Estimated by a model fitted to DFT

With ML-estimated HSE06, we obtain for the complex formed by an interstitial Cl atom and Si replacing Al (Cl_i–Si_Al) in AlN (aluminum nitride) an association energy (EF = Ev + Eg/2, positive means attraction) of -0.02 eV.
With estimated r2SCAN, we obtain for Pd migration by the interstitial mechanism in C (Fd-3m) (diamond-cubic, charge +2) a migration barrier of 3.54 eV.
Calculations on the complex formed by Te replacing O and N replacing O (TeO–NO) in α-quartz silica (#154) with ML-predicted HSE06 yield an association energy (EF = Ev + Eg/2, positive means attraction) of 0.59 eV.
Calculations on the complex formed by Sc replacing Al and C replacing Al (ScAl–CAl) in α-alumina (#167) with surrogate HSE06 yield an association energy ((C_Al–Sc_Al) (q = -1) formed from C_Al (q = -1) + Sc_Al (q = 0), positive means attraction) of 0.73 eV.
With surrogate HSE06, we obtain for the complex formed by a Ga interstitial and O replacing N (Ga_i–O_N) in GaN (gallium nitride) (remark: shallow levels aren't counted) a (+1/0) donor level above the valence band of 2.78 eV.
Calculations on C-vacancy-assisted migration of C-site Mo in 3C-silicon carbide (neutral charge state) with ML-predicted r2SCAN yield a migration barrier of 5.28 eV.
Calculations on the complex formed by a S interstitial and Ta replacing Mo (S_i–Ta_Mo) in molybdenite (molybdenum disulfide) (#194) with ML-HSE06 yield an association energy (neutral defects, positive means attraction) of 1.09 eV.
With surrogate HSE06, we obtain for vanadium diffusing interstitially in fluorite-type calcium fluoride (2+ charge state) a migration barrier of 2.32 eV.
With surrogate HSE06, we obtain for the complex formed by a substitutional S dopant and a substitutional Be dopant (SGe–BeGe) in Ge (germanium) an association energy (neutral defects, positive means attraction) of 2.16 eV.
With estimated HSE06, we obtain for the complex formed by an interstitial Co atom and O replacing N (Co_i–O_N) in hexagonal boron nitride an association energy (EF = Ev + Eg/2, positive means attraction) of -1.32 eV.
Calculations on N on O's site next to Na on Zr's site in monoclinic ZrO2 (P21/c) with surrogate HSE06 (remark: shallow levels aren't counted) yield a (+4/+3) transition level below the conduction band of 4.14 eV.
Calculations on Sn migration by the interstitial mechanism in ZrSiO4 (I41/amd) (zircon-type, charge +2) with ML-r2SCAN yield a migration barrier of 0.81 eV.
Calculations on the complex formed by N replacing O and Cd replacing Hf (NO–CdHf) in ferroelectric orthorhombic hafnium oxide with surrogate HSE06 (remark: shallow levels aren't counted) yield a (+1/0) donor level above the valence band of 2.29 eV.
Calculations on the complex formed by Ta replacing Hf and an O antisite on the Hf site (TaHf–OHf) in monoclinic HfZrO4 (HZO) (#7) (ordered arrangement of the alloy atoms) with ML-HSE06 yield an association energy ((O_Hf–Ta_Hf) (q = +1) formed from O_Hf (q = 0) + Ta_Hf (q = +1), positive means attraction) of 0.34 eV.
With estimated HSE06, we obtain for Na on In's site next to Zn on In's site in bixbyite In2O3 (Ia-3) an association energy ((Na_In–Zn_In) (q = +1) formed from Na_In (q = 0) + Zn_In (q = +1), positive means attraction) of 1.31 eV.
With ML-HSE06, we obtain for the complex formed by an interstitial O atom and S replacing Sb (O_i–S_Sb) in GaSb (gallium antimonide) an association energy (neutral defects, positive means attraction) of 0.49 eV.